Learned estimates of DFT results for real and hypothetical materials (not calculations).

Crystal, Method, Remark, Result
GaAs/GaAs0.875P0.125 on GaP(001), ML-HSE06+SOC, this method failed a lab check, Ev(GaAs) - Ev(GaAs0.875P0.125) 0.1 eV
interface of Si with Ge0.40625Si0.59375 on a (001) GaAs substrate, ML-HSE06+SOC, this method failed a lab check, Ev(Si) - Ev(Si0.59375Ge0.40625) -0.2 eV
Al0.5625Ga0.4375N/In0.1875Al0.375Ga0.4375N on Al0.625Ga0.375N(0001), ML-HSE06+SOC, this method failed a lab check, Ev(Al0.5625Ga0.4375N) - Ev(In0.1875Al0.375Ga0.4375N) -0.4 eV
interface of In0.9375Ga0.0625As0.375P0.625 with In0.3125Al0.4375Ga0.25As on a (110) GaAs substrate, ML-HSE06+SOC, this method failed a lab check, Ev(In0.9375Ga0.0625As0.375P0.625) - Ev(In0.3125Al0.4375Ga0.25As) 0.1 eV
interface of Cd0.875Zn0.125Se with AlP on a (001) GaAs substrate, ML-HSE06+SOC, this method failed a lab check, Ev(Zn0.125Cd0.875Se) - Ev(AlP) 0.1 eV
interface of GaP0.375As0.625 with GaAs on a (110) In0.3125Ga0.6875As substrate, ML-HSE06+SOC, this method failed a lab check, Ev(GaAs0.625P0.375) - Ev(GaAs) -0.1 eV
interface of In0.1875Ga0.8125As0.5P0.5 with Ga0.0625Al0.9375As on a (001) Al0.9375Ga0.0625As substrate, ML-HSE06+SOC, this method failed a lab check, Ev(In0.1875Ga0.8125As0.5P0.5) - Ev(Al0.9375Ga0.0625As) 0.4 eV
interface of Al0.5Ga0.5As0.125P0.875 with In0.1875Al0.25Ga0.5625As on a (001) GaAs substrate, ML-HSE06+SOC, this method failed a lab check, Ev(Al0.5Ga0.5As0.125P0.875) - Ev(In0.1875Al0.25Ga0.5625As) -0.5 eV
Hg0.625Zn0.375Te/Cd0.125Mg0.875Te on CdTe(001), ML-HSE06+SOC, this method failed a lab check, Ev(Hg0.625Zn0.375Te) - Ev(Cd0.125Mg0.875Te) 0.9 eV
interface of Ga0.75In0.25As with Mg0.0625Zn0.9375Se on a (001) GaAs substrate, ML-HSE06+SOC, this method failed a lab check, Ev(In0.25Ga0.75As) - Ev(Zn0.9375Mg0.0625Se) 1.1 eV
interface of Ga0.8125In0.1875Sb with In0.0625Al0.9375As0.125Sb0.875 on a (001) GaSb substrate, ML-HSE06+SOC, this method failed a lab check, Ev(In0.1875Ga0.8125Sb) - Ev(In0.0625Al0.9375As0.125Sb0.875) 0.5 eV
interface of Ga0.75In0.25As with InP0.5625As0.4375 on a (001) In0.625Ga0.375P substrate, ML-HSE06+SOC, this method failed a lab check, Ev(In0.25Ga0.75As) - Ev(InAs0.4375P0.5625) 0.1 eV